# A fitted model's guesses (not calculations)

With ML-r2SCAN, we obtain for Ca3Zn4CrNi3 (Immm) a width of the hyperbolic frequency range of 0.000 eV.

With ML-r2SCAN, we obtain for Pd2Au8In (No. 12) an Im ε_inter at ħω = 5 eV of 5.09.

With ML-r2SCAN, we obtain for Zn2FeCuSe4 (No. 63) a cohesive energy of 3.19 eV atom⁻¹.

With ML-r2SCAN+rVV10, we obtain for Sc3Bi2Sb (No. 65) a C33 of 114 GPa.

With ML-r2SCAN+rVV10, we obtain for CeZnAsN (No. 166) a predicted minimum direct energy gap of 0.52 eV.

Calculations on V3AuC (No. 221) with ML-r2SCAN yield a C44 of 111.1 GPa.

With ML-r2SCAN+U, we obtain for Ho2CuB4O10 (No. 14) (300 K) a heat-capacity-weighted mean anharmonic linewidth relative to frequency (%) of 1.24.

Calculations on ZrNaIr2Zn2 (No. 164) with ML-r2SCAN yield an imaginary permittivity ε″ at 633 nm of 24.3.